crystal; symmetry; functional; average electron effective mass [m₀]
Sc2Cr2O7; C2/m; ML-r2SCAN+U; 4
Sr3BeSe4; Cmmm, orthorhombic; ML-r2SCAN+rVV10; 0.5
Ca6Sb2PN; P63mc, hexagonal; ML-r2SCAN+rVV10; 0.6
RbYSc4Cu6S11; P212121, orthorhombic; ML-r2SCAN; 1.4